Compound & Symmetry & Case & Functional & Remark & Result \\
\hline
amorphous Sb42Ag15S39Se4 & - & - & ML-r²SCAN & a learned potential made the glass & static dielectric constant ε_0 24.5 \\
Mg3HgS4 (magnesium mercury sulfide) & P-43m & Li-on-Hg substitution (LiHg) & ML-r2SCAN with HSE06 band edges & further charges may be stable & (−/0) thermodynamic transition level above the valence band edge 0.88 eV \\
intermetallic ScMg11Zn & C2/m & (131) facet & an ML model of the study of adsorption in HSE06+D4 (starting from r2SCAN's structures) & - & CO adsorption energy (HSE06+D4) -1.71 eV \\
SiGe(110) with a Ru2P overlayer & - & - & ML-r2SCAN with HSE06 band edges & this method failed a lab check & n-type Schottky barrier 0.64 eV \\
ZrSiTe/ML WSe2 & - & - & ML-r2SCAN+rVV10 with HSE06 band edges & this method failed a lab check & n-type Schottky barrier 1.43 eV \\
Ag2MgSiSe4 & I-42m & Mg vacancy & ML-r2SCAN+rVV10 with HSE06 band edges & further charges may be stable & (−/0) thermodynamic transition level above the valence band edge 0.28 eV \\
AgTaO3/SrxPb1−xZrO3 (x = 0.5) heterojunction, strained to Ba0.5Ca0.5TiO3 (001) & - & - & an ML model of a dielectric-dependent hybrid + SOC & this method failed a lab check & valence band offset of AgTaO3 with respect to Sr0.5Pb0.5ZrO3 -0.47 eV \\
Sc4Ta3In6N15 (scandium tantalum indium nitride) & Cmc21 & - & ML-r²SCAN & - & high-frequency relative permittivity 7.92 \\
MgSb2O6(001)/BaCu4S3(011) & - & - & ML-r2SCAN+rVV10 with HSE06 band edges & - & valence band offset of MgSb2O6 with respect to BaCu4S3 -2.51 eV \\
amorphous Si59B23Y18 oxynitride with 50% N & - & - & ML-r2SCAN+rVV10 & a learned potential made the glass & modulus of elasticity in tension 125 GPa \\
Ga6Ge22Si9Te21Se42 glass (at.%) & - & - & ML-HSE & a learned potential made the glass & predicted E_g excluding tail states 1.84 eV \\
Mg5Ge2 (magnesium germanide) & Ibam & (010) facet & ML-r²SCAN & - & E_vac − E_F 3.51 eV \\